Rough figures, taken from calculations and perturbed at random

* monoclinic HfO2, W occupying one Hf site and one Sr atom in place of a host Hf atom on neighbouring sites: approximate HSE06 binding energy for Sr_Hf(-2) + W_Hf(-1) → Sr_Hf–W_Hf(-3) -0.13 eV